ML-r²SCAN and r²SCAN+rVV10 predicts that Sr4OBr6 (#186) has a static k value of 8. ML-r²SCAN with HSE06 band edges predicts that the point defect Sn_In in CuInSeS (#9) (in the growth that favours it most) (remark: further charges may be stable) has a defect formation enthalpy with the Fermi energy at midgap of 0.3 eV. ML-HSE06 predicts that PbCo6F14 (#31) has a high-frequency dielectric constant ε_∞ of 2.6. ML-r²SCAN+rVV10 with HSE06 band edges gives monolayer SnO on Sn(101) (remark: this method failed a lab check) an n-type SBH of 1.8 eV. ML-r²SCAN+rVV10 gives Ca4Mg[B4O6(OH)6](CO3)2 (#12) an effective mass (holes) of 9 mₑ. ML-r²SCAN+rVV10 predicts that the La5CoSe6N3 (110) surface (#139) has a workfunction of 4.4 eV. ML-r²SCAN+rVV10 gives the neutral point defect v_Te in RbGaTe2 (#140) (Te-rich) a ΔE_f of 2.4 eV. ML-r²SCAN+rVV10 gives CaIn4SnSe8 (#160) a B_0 of 53 GPa. ML-r2SCAN gives melt-quenched amorphous Si0.71Al0.18La0.11O1.86 (remark: a learned potential made the glass) a formation energy per atom (ΔE_f) of -3.0 eV atom⁻¹. an ML model of a dielectric-dependent hybrid with spin–orbit coupling predicts that K0.5Na0.5NbO3/Ba0.5Ca0.5Hf0.75Ge0.25O3 on BaTiO3(001) (remark: this method failed a lab check) has a valence band offset E_v(first layer) − E_v(second layer) of 0.4 eV. ML-r²SCAN+rVV10 predicts that a dilute solid solution of silver in Bi (#166) has a solution energy E_sol (elemental solute reference) of 1.1 eV. ML-r²SCAN+rVV10 with HSE06 band edges predicts that Ag3Sn(100) on rhombohedral Ga2O3(01-12) (remark: this method failed a lab check) has an n-type SBH of 1.1 eV. ML-r2SCAN predicts that BaSmYPuCr2Po12 (#5) has a B_0 of 27 GPa. ML-r2SCAN predicts that melt-quenched amorphous Si0.51Mg0.49O1.51 (remark: a learned potential made the glass) has a formation energy per atom (ΔE_f) of -2.9 eV atom⁻¹. ML-r2SCAN gives ScTi3N4 (#12) a shear modulus G of 198 GPa. ML-r2SCAN predicts that melt-quenched amorphous silicon aluminum oxynitride (Al/(Si+Al) = 0.07, N/(N+O) = 0.07) (remark: a learned potential made the glass) has a formation energy per atom (ΔE_f) of -2.8 eV atom⁻¹.